ML-r2SCAN meta-GGA gives Ni2RuY (space group R-3m) a largest principal value of ωp of 3.09 eV.
ML-r2SCAN meta-GGA predicts that Rh2Cu3Si (space group P63/mmc) has a speed of sound (transverse waves) of 2.80 km/s.